Output of a DFT surrogate for known or invented materials (not simulated directly)

ML-r2SCAN+U+rVV10 and HSE06 gives RbMnCl3 (R-3m) a static dielectric constant of 8.4.